Estimated by a model fitted to DFT

estimated HSE06 gives Na replacing a Ge atom paired with a H_i interstitial in quartz-type GeO2 (remark: shallow levels aren't counted) a thermodynamic +1/0 level above the valence band of 1.09 eV.
surrogate r2SCAN predicts that mobile interstitial Te carrying total charge -2 in CaF2 (fluorite-type) has a migration enthalpy of 1.31 eV.
ML-HSE06 gives a Cd_Zr substitution next to interstitial Zr in monoclinic ZrO2 a binding energy (positive if they attract) (between neutral defects) of 8.11 eV.
ML-predicted HSE06 gives As on C's site next to Mg on Si's site in 4H-SiC (remark: shallow levels aren't counted) a +1/0 level relative to the VBM of 0.51 eV.
ML-HSE06 gives the C_Si-Be_i pair in β-Si3N4 (remark: shallow levels aren't counted) a location of ε(+2/+1) above the valence band edge of 2.2 eV.
ML-HSE06 predicts that Si on Hf's site next to interstitial F in Hf0.5Zr0.5O2 in hafnia's polar orthorhombic form, with Hf and Zr in alternate (001) planes has a binding energy (positive if they attract) (Si_Hf(0) + F_i(-1) → Si_Hf–F_i(-1)) of 0.75 eV.
ML-r2SCAN predicts that interstitial Lu atoms [+1] in GaAs (space group F-43m) (zinc-blende) has an energy barrier for diffusion (excluding formation) of 1.45 eV.
surrogate HSE06 gives a nearest-neighbor pair of an extra, interstitial Cu atom and a Cr interstitial in silicon (remark: shallow levels aren't counted) a transition level above valence band (+1/0) of 1.07 eV.
estimated HSE06 predicts that the nearest-neighbour configuration of a single S atom replacing N and substitutional Zn on the B site in bulk hexagonal BN has a binding energy (positive if they attract) (S_N(+1) + Zn_B(0) → S_N–Zn_B(+1)) of 1.02 eV.
ML-predicted HSE06 gives the Mo_In-N_i complex in bixbyite In2O3 a binding energy (positive if they attract) (Fermi level at the host's own trapped hole's level) of -2.38 eV.
surrogate HSE06 predicts that Hf in place of one Ga atom next to S on the N site in wurtzite GaN has a binding energy (Fermi level at mid-gap) of -0.75 eV.
ML-r2SCAN predicts that substitutional Sc on the C sublattice diffusing with a C vacancy in TaC (space group Fm-3m) (rock-salt) has a migration barrier of 4.42 eV.
ML-estimated HSE06 predicts that the nearest-neighbour pair of Se on the P sublattice and Cd occupying one Ga site in 3C-GaP has a pair binding energy for a Fermi level at the valence band's top of 0.58 eV.
surrogate HSE06 predicts that the Ag_Zn-Si_Zn complex in zinc-blende ZnS (remark: shallow levels aren't counted) has a ε(+1/-1) above the valence band maximum of 2.8 eV.
ML-estimated HSE06 gives a nearest-neighbor pair of a S_O substitution and a N atom occupying an O site in θ-Al2O3 (remark: shallow levels aren't counted) a transition level above valence band (+3/+2) of 0.86 eV.
estimated HSE06 gives F at an interstitial site and Re occupying one Si site side by side in α-quartz SiO2 (remark: shallow levels aren't counted) a transition level above valence band (-1/-2) of 7.28 eV.
surrogate HSE06 gives Ta on Si's site next to Ti on Si's site in zircon, ZrSiO4 (remark: shallow levels aren't counted) a transition level for +1/0 relative to the VBM of 4.63 eV.
ML-HSE06 predicts that a vacant Hf site directly beside the Fe_Hf substitutional defect in monoclinic HfO2 (space group P21/c) has an energy released by the reaction Fe_Hf(-1) + v_Hf(-1) → Fe_Hf–v_Hf(-2) of 0.29 eV.
ML-estimated HSE06 gives the nearest-neighbour configuration of the Sc_Sn substitutional defect and a single Zn atom replacing Sn in tetragonal rutile SnO2 a neutral complex dissociation energy of 1.21 eV.
estimated HSE06 predicts that a Na atom at an interstitial site beside Mn in place of one Ti atom in anatase TiO2 has an energy lowering upon pairing, Mn_Ti(+1) + Na_i(+1) → Mn_Ti–Na_i(+2) of 0.02 eV.
surrogate HSE06 gives the La interstitial in charge state +3 in bixbyite Sc2O3 a migration barrier of 2.22 eV.
surrogate HSE06 predicts that Fe in interstitial configuration in the +3 charge state in ZnTe (zinc-blende) has an activation energy for migration of 0.76 eV.
surrogate r2SCAN gives Bi on Si moving with a neighbouring V_Si in fluorite-type NiSi2 a migration barrier of 1.92 eV.
estimated HSE06 predicts that substitutional C on the O sublattice next to a Ni interstitial in wurtzite ZnO has a binding energy (positive if they attract) (C_O(0) + Ni_i(+1) → C_O–Ni_i(+1)) of 1.07 eV.